ML-r2SCAN+U predicts that Ba3O9Ti2Zr in C2 has an effective mass (holes) of 2.4 m_e. ML-r2SCAN+rVV10 predicts that Ba3BiCl3O6SiZn in P3m1 has an effective mass (holes) of 2.5 m_e. ML-r2SCAN predicts that CdCs3F9Hg2 in Cmcm has an effective mass (holes) of 1.4 m_e. ML-r2SCAN predicts that FeGa2NS3 in P1 has an effective mass (holes) of 2.3 m_e. ML-r2SCAN+rVV10 predicts that Cs2Po in Fm-3m has an effective mass (holes) of 4 m_e. ML-r2SCAN+rVV10 gives AsBaK in F-43m an effective mass (holes) of 2.8 m_e. ML-r2SCAN gives Be2H8LiY in P-3m1 an effective mass (holes) of 0.9 m_e. ML-r2SCAN+rVV10 predicts that CsRbHfSe3 in C2/c has an effective mass (holes) of 1.0 m_e. ML-r2SCAN+U predicts that Lu2Mn3O12Y4 in Pbca has an effective mass (holes) of 10 m_e. ML-r2SCAN+rVV10 gives GeKSe4Sm in P21 an effective mass (holes) of 0.8 m_e. ML-r2SCAN+rVV10 predicts that AlAuCl3 in Cmcm has an effective mass (holes) of 1.1 m_e. ML-r2SCAN+rVV10 gives CdTe2 in Cc an effective mass (holes) of 0.5 m_e. ML-r2SCAN+rVV10 gives AgH18C11N3O11 in P21/c an effective mass (holes) of 8 m_e. ML-r2SCAN gives CuO6Rb2U in P-1 an effective mass (holes) of 5 m_e. ML-r2SCAN+rVV10 gives C5H6NO3V in Pna21 an effective mass (holes) of 6 m_e. ML-r2SCAN+rVV10 predicts that C13H19ClGeN2 in P-1 has an effective mass (holes) of 7 m_e.